Estimates for ideal, clean interfaces

BaS$_{3}$(100) [P$\bar{4}$2$_{1}$m] covered by Cu(100) [Fm$\bar{3}$m] / ML-r2SCAN+rVV10 (remark: this method failed a lab check: work of separation) / work per unit area to separate the interface into two free surfaces 1.75 J/m²
Ru(0001) on top of VB(101) / ML-r2SCAN+rVV10 (remark: this method has passed no lab check, and failed one on pairs that react) / reversible work per unit area to separate the interface into two free surfaces 4.8 J/m²
SrMg$_{2}$As$_{2}$(0001) [P$\bar{3}$m1] covered by Pd$_{4}$Se(001) [P$\bar{4}$2$_{1}$c] / ML-r2SCAN+rVV10 (remark: this method failed a lab check: work of separation) / work per unit area to separate the interface into two free surfaces 2.42 J/m²
Li(110) [Im$\bar{3}$m] covered by YSi$_{2}$(101) [I4$_{1}$/amd] / ML-r2SCAN+rVV10 / work per unit area to separate the interface into two free surfaces 1.76 J/m²
Ag(110) [Fm$\bar{3}$m] covered by Mn$_{2}$Au(110) [I4/mmm] / ML-r2SCAN+rVV10 / work per unit area to separate the interface into two free surfaces 1.97 J/m²
NiAl(111) [Pm$\bar{3}$m] covered by TiH$_{2}$(101) [I4/mmm] / ML-r2SCAN+rVV10 / work per unit area to separate the interface into two free surfaces 2.71 J/m²
Ni(111) [Fm$\bar{3}$m] covered by TmIn$_{3}$(111) [Pm$\bar{3}$m] / ML-r2SCAN+rVV10 / work per unit area to separate the interface into two free surfaces 3.06 J/m²
RbLuO$_{2}$(10$\bar{1}$4) [R$\bar{3}$m] covered by Hf(0001) [P6$_{3}$/mmc] / ML-r2SCAN+rVV10 (remark: this method failed a lab check: work of separation) / work per unit area to separate the interface into two free surfaces 1.17 J/m²
Nb$_{6}$C$_{5}$(021) [C2/m] covered by TiSe(10$\bar{1}$0) [P6$_{3}$/mmc] / ML-r2SCAN+rVV10 / work per unit area to separate the interface into two free surfaces 2.58 J/m²
BaHCl(001) [P4/nmm] covered by ScGe$_{2}$(010) [Cmcm] / ML-r2SCAN+rVV10 (remark: this method failed a lab check: work of separation) / work per unit area to separate the interface into two free surfaces 0.43 J/m²
LaYO$_{3}$(100) [Pnma] covered by Rb$_{2}$HgO$_{2}$(001) [I4/mmm] / ML-r2SCAN+rVV10 / work per unit area to separate the interface into two free surfaces 0.31 J/m²
Ta(110) on MgWO4(010) (wolframite structure) / ML-r2SCAN+rVV10 (remark: this method failed a lab check: a work of adhesion's change between two substrates) / reversible work per unit area to separate the interface into two free surfaces 1.69 J/m²
Si(110) [Fd$\bar{3}$m] covered by MoP(10$\bar{1}$1) [P$\bar{6}$m2] / ML-r2SCAN+rVV10 (remark: this method failed a lab check: work of separation) / work per unit area to separate the interface into two free surfaces 2.99 J/m²
VP(10$\bar{1}$0) [P6$_{3}$/mmc] covered by Co$_{2}$FeAl(111) [Fm$\bar{3}$m] / ML-r2SCAN+rVV10 / work per unit area to separate the interface into two free surfaces 3.78 J/m²
K(110) on top of baddeleyite-type HfO$_{2}$(111) / ML-r2SCAN+rVV10 (remark: this method failed a lab check: a work of adhesion's change between two substrates) / reversible work per unit area to separate the interface into two free surfaces 0.6 J/m²
AuSn$_{4}$(001) [Ccce] covered by Co(111) [Fm$\bar{3}$m] / ML-r2SCAN+rVV10 / work per unit area to separate the interface into two free surfaces 2.48 J/m²
SrGa$_{4}$(112) [I4/mmm] covered by YPt$_{3}$(100) [Pm$\bar{3}$m] / ML-r2SCAN+rVV10 / work per unit area to separate the interface into two free surfaces 3.5 J/m²
YSi(111) [Cmcm] covered by HfTe$_{2}$(0001) [P$\bar{3}$m1] / ML-r2SCAN+rVV10 / work per unit area to separate the interface into two free surfaces 0.77 J/m²
P63/mmc MnTe(10-12) on I41/a CaMoO4(101) / ML-r2SCAN+rVV10 / work per unit area to separate the interface into two free surfaces 0.59 J/m²
TeO$_{3}$(10$\bar{1}$1) [R$\bar{3}$c] covered by HfRu(110) [Pm$\bar{3}$m] / ML-r2SCAN+rVV10 (remark: this method failed a lab check: work of separation) / work per unit area to separate the interface into two free surfaces 6.22 J/m²
In(110) [I4/mmm] covered by Cr$_{3}$C(001) [Pnma] / ML-r2SCAN+rVV10 / work per unit area to separate the interface into two free surfaces 3.1 J/m²
NbN(10$\bar{1}$1) [P$\bar{6}$m2] covered by MoP$_{2}$(010) [Cmc2$_{1}$] / ML-r2SCAN+rVV10 / work per unit area to separate the interface into two free surfaces 2.62 J/m²
CdBr$_{2}$(0001) [P6$_{3}$mc] [4H polytype] covered by PtSi(101) [Pnma] / ML-r2SCAN+rVV10 (remark: this method failed a lab check: work of separation) / work per unit area to separate the interface into two free surfaces 0.32 J/m²
BaSnO$_{3}$(100) [Pm$\bar{3}$m] covered by TiAl$_{3}$(001) [I4/mmm] / ML-r2SCAN+rVV10 (remark: this method failed a lab check: work of separation) / work per unit area to separate the interface into two free surfaces 2.52 J/m²
Pm-3m NbRh3(111) on P63/mcm Nb5N6(0001) / ML-r2SCAN+rVV10 / work per unit area to separate the interface into two free surfaces 2.95 J/m²
Pm-3m BaMoO3(110) on P-62m Pd2Ge(10-10) / ML-r2SCAN+rVV10 / work per unit area to separate the interface into two free surfaces 1.29 J/m²
HfIr$_{3}$(100) [Pm$\bar{3}$m] covered by MoO$_{2}$(001) [P4$_{2}$/mnm] / ML-r2SCAN+rVV10 / work per unit area to separate the interface into two free surfaces 2.99 J/m²
NaI(100) [Fm$\bar{3}$m] covered by MgF$_{2}$(100) [P4$_{2}$/mnm] / ML-r2SCAN+rVV10 / work per unit area to separate the interface into two free surfaces 0.46 J/m²
RbCl(100) [Fm$\bar{3}$m] covered by WB(001) [I4$_{1}$/amd] / ML-r2SCAN+rVV10 (remark: this method failed a lab check: work of separation) / work per unit area to separate the interface into two free surfaces 0.38 J/m²
CuPd(110) on top of Ti$_{2}$N(110) / ML-r2SCAN+rVV10 (remark: this method has passed no lab check, and failed one on pairs that react) / reversible work per unit area to separate the interface into two free surfaces 3.66 J/m²
Sn(100) on top of diamond-type C(110) / ML-r2SCAN+rVV10 (remark: this method failed its lab check) / reversible work per unit area to separate the interface into two free surfaces 2.33 J/m²
As(0001) [R$\bar{3}$m] covered by LaGa$_{2}$(10$\bar{1}$1) [P6/mmm] / ML-r2SCAN+rVV10 / work per unit area to separate the interface into two free surfaces 0.85 J/m²